ML estimates for possibly hypothetical materials (not calculations)

RhSn–gallium nitride (0001) interface by ML-r2SCAN with HSE06 band edges (remark: this method failed a lab check) -> electron barrier height 0.8 eV
dimolybdenum nitride–c-BN(110) interface by ML-r2SCAN with HSE06 band edges (remark: this method failed a lab check) -> electron barrier height 3.3 eV